Surrogate-model predictions

| Compound | Theory | Remark | W_sep [J m-2] |
|---|---|---|---|
| Pnma Sb₂Se₃ (100) with an I4/mmm In (101) overlayer | ML-estimated r2SCAN+rVV10 | this method failed a lab check: work of separation | 0.37 |
| KMgF₃ (110) covered by Ba (110) | ML-estimated r2SCAN+rVV10 | this method failed a lab check: a work of adhesion's change between two substrates | 0.51 |
| P63/mmc Ti3Al(0001) on P4/mbm KAlF4(102) | ML-estimated r2SCAN+rVV10 | this method failed a lab check: work of separation | 0.61 |
| P4/nmm Bi₂OS₂ (001) with a F4̄3m AlSb (110) overlayer | ML-estimated r2SCAN+rVV10 | - | 0.36 |
| Pnma BaH₂ (100) with a P6₃mc MoN (101̄0) overlayer | ML-estimated r2SCAN+rVV10 | this method failed a lab check: work of separation | 2 |
| P42/mnm IrO2(100) on Cc Ga2Se3(010) | ML-estimated r2SCAN+rVV10 | this method failed a lab check: work of separation | 1.3 |
| I4/mmm In(101) on Fm-3m SrCl2(110) | ML-estimated r2SCAN+rVV10 | this method failed a lab check: work of separation | 0.3 |
| R-3 Pd20Te7(11-20) on I4/mcm Ta5Si3(211) | ML-estimated r2SCAN+rVV10 | - | 3.82 |